Task: estimate the ML-r²SCAN+rVV10 result for amorphous Sn9Zn10Te81 (remark: a learned potential made the glass).
Answer: energy of formation ΔEf 0.0 eV atom⁻¹

Task: estimate the ML-r²SCAN+rVV10 result for a Pt(111)/OsSb2(010) junction (remark: this method failed a lab check).
Answer: work of separation 2.7 J m⁻²

Q: What does ML-r2SCAN give for Ca2Pt2SnGe3 (Cm)?
A: The bulk modulus K is 81 GPa.

Q: What does ML-r²SCAN+rVV10 give for Nd4C2Cl5 (C2/m)?
A: The rigidity modulus is 22 GPa.

Q: What does ML-r²SCAN+D3 give for amorphous Si0.09As0.15Sb0.09Se0.67 (remark: a learned potential made the glass)?
A: The per-atom formation energy is -0.1 eV atom⁻¹.

Task: estimate the ML-r2SCAN result for Ni2Ga3 on diamond(110).
Answer: interface energy 4.3 J m⁻²

Q: What does ML-r²SCAN with HSE06 band edges give for F on O's site in NaTcO4 (I41/a) (remark: further charges may be stable)?
A: The (+/0) charge transition level above the VBM is 2.8 eV.

Q: What does ML-r2SCAN give for Ti2Nb3C (P-1)?
A: The intrinsic resistivity at 300 K is 89 μΩ cm.

Q: What does ML-HSE06 give for amorphous Al44Sc36Ga20 oxide (remark: a learned potential made the glass)?
A: The predicted band gap Eg including band-tail states is 5.1 eV.

Task: estimate the ML-r2SCAN result for Hf3Co8Ni4(211) surface (Fm-3m).
Answer: E_ads(O) from r2SCAN -2.4 eV

Q: What does ML-r²SCAN+rVV10 give for Mg3Al2Cl8 (C2/m)?
A: The hole effective mass mp* is 3.2 mₑ.

Task: estimate the ML-r²SCAN+rVV10 result for a TiGe2(010)/Al4CO4(110) junction (remark: this method failed a lab check).
Answer: work of separation 1.0 J m⁻²

Task: estimate the ML-HSE06 result for an iodine vacancy defect (Vac_I) in BaSb2I12 (P-1) (remark: further charges may be stable).
Answer: (+/0) charge transition level above the VBM 0.8 eV

Task: estimate the ML-r²SCAN+rVV10 with HSE06 band edges result for a BaAu2P4(001)/Ga3PO7(11-20) junction.
Answer: valence-band offset (film minus the substrate) 3.4 eV

Task: estimate the ML-r²SCAN with HSE06 band edges result for nitrogen on the germanium site (N_Ge) in Ge3N4 (P6_3/m) (remark: further charges may be stable).
Answer: (0/−) charge transition level above the VBM 1.9 eV

Q: What does ML-r2SCAN give for Rb4OsO4(20-1) surface (C2/m)?
A: The *OH adsorption energy ΔE from r2SCAN is -0.8 eV.

Task: estimate the ML-r²SCAN+rVV10 result for FrCs2Li6Sb3S12 (P2/c).
Answer: predicted band gap 2.4 eV

Q: What does ML-r²SCAN+rVV10 give for a Rh2P(100)/CaO(100) junction (remark: this method failed a lab check)?
A: The work of separation is 1.3 J m⁻².

Q: What does ML-HSE06 + SOC give for an InPSb (Sb fraction 0.3125)/GaAs heterostructure, pseudomorphic on Hg0.6875Zn0.3125Se(001) (remark: this method failed a lab check)?
A: The valence-band offset (first layer minus the second layer) is 0.0 eV.

Q: What does an ML model of a learned potential give for amorphous Al54Si26Ti20 oxide?
A: The mass density (ρ) is 2.9 g/cm3.

Q: What does ML-r²SCAN+rVV10 give for Th2Ir2Sn(010) surface (Cmmm)?
A: The E_surf is 1.4 J m⁻².

Task: estimate the ML-r²SCAN+rVV10 result for Rb6Nb12ZnIrF34 (P21).
Answer: hole effective mass mp* 11 mₑ

Task: estimate the ML-r²SCAN+rVV10 result for SiTe2S6 (2L) (remark: this method failed a lab check).
Answer: work of separation 0.27 J m⁻²

Task: estimate the ML-r²SCAN+rVV10 result for amorphous Sn0.76Ga0.18Zn0.06O1.85 (remark: a learned potential made the glass).
Answer: Young's modulus 129 GPa